ZrTe2O8 in P2/c, at 300 K
functional: ML-r2SCAN meta-GGA
isotopically pure lattice thermal conductivity: 10.7 W/(m K)

cubic Ti$_{3}$VC$_{4}$ (titanium vanadium carbide) in Pm$\bar{3}$m, no. 221
functional: ML-r2SCAN meta-GGA
remark: without LO-TO splitting
highest zone-center phonon frequency: 682 cm⁻¹